CaBi6V4O20 (#2), H interstitial (H_{i}) | ML-r2SCAN with HSE06 band edges (remark: further charges may be stable) | transition level above valence band (+1/0): 2.8 eV
ZnCN2 (#122), Bi substitutional on N (Bi_{N}) | ML-r2SCAN with HSE06 band edges (remark: further charges may be stable) | transition level above valence band (+1/0): 1.6 eV
BP (F-43m), O on P's site | ML-HSE06 (remark: further charges may be stable) | transition level above valence band (+1/0): 0.5 eV
SrMg2Se3 (#164), Mg-on-Sr antisite (Mg_{Sr}) | ML-r2SCAN with HSE06 band edges (remark: further charges may be stable) | transition level above valence band (+1/0): 0.1 eV
Ca2ZnN2 (#139), N-site vacancy (V_{N}) | ML-r2SCAN with HSE06 band edges (remark: further charges may be stable) | transition level above valence band (+1/0): 1.6 eV
Cd3SiO5 (P4/nmm), Dy on Cd's site | ML-r2SCAN with HSE06 band edges (remark: further charges may be stable; 4f levels left out) | transition level above valence band (+1/0): 2.5 eV
Sm3Al5O12 (#230), Cl substitutional on O (Cl_{O}) | ML-HSE06 (remark: further charges may be stable; 4f levels left out) | transition level above valence band (+1/0): 5.5 eV
SnGe3O8 (#65), Bi substitutional on Ge (Bi_{Ge}) | ML-HSE06 (remark: further charges may be stable) | transition level above valence band (+1/0): 2.1 eV
YZn3N3 (#194), H interstitial (H_{i}) | ML-HSE06 (remark: further charges may be stable) | transition level above valence band (+1/0): 1.9 eV
TmMoS4F (C2/m), F vacancy | ML-r2SCAN with HSE06 band edges (remark: further charges may be stable; 4f levels left out) | transition level above valence band (+1/0): 1.7 eV
Mg2SiO4 (#74), Pm substitutional on Mg (Pm_{Mg}) | ML-DD-RSH-CAM (remark: further charges may be stable; 4f levels left out) | transition level above valence band (+1/0): 7.8 eV
LiFeB2O5 (#2), O-site vacancy (V_{O}) | ML-r2SCAN with HSE06 band edges (remark: further charges may be stable) | transition level above valence band (+1/0): 2.8 eV
K2TiO3 (#63), N substitutional on O (N_{O}) | ML-r2SCAN with HSE06 band edges (remark: further charges may be stable) | transition level above valence band (+1/0): 1.3 eV
C17H17NO4Zn (C2), Co on N's site | ML-HSE06 (remark: further charges may be stable) | transition level above valence band (+1/0): 0.7 eV
Cd4ZnS5 (#160), Cr substitutional on Zn (Cr_{Zn}) | ML-HSE06 (remark: further charges may be stable) | transition level above valence band (+1/0): 0.7 eV
TaI2Cl2 (#71), Se substitutional on Cl (Se_{Cl}) | ML-r2SCAN+rVV10 with HSE06 band edges (remark: further charges may be stable) | transition level above valence band (+1/0): 0.5 eV